Compound, Symmetry, Functional, Debye temperature [K]
Mo4HfNi5, P4/mmm, ML-DFT (r2SCAN), 424
LiYAu2P2, P-3m1, ML-DFT (r2SCAN), 255
CdTh5Se4, R-3m, ML-r2SCAN+rVV10, 210
TiAuZnAl, Pmmm, ML-DFT (r2SCAN), 349
Sn2Mg17, C2/c, ML-DFT (r2SCAN), 350
Ta2Co2AlSb, I-42d, ML-DFT (r2SCAN), 408
Ti4Sb2BiP, P-3m1, ML-DFT (r2SCAN), 357
Ca4SrTe5, I4/mmm, ML-r2SCAN+rVV10, 251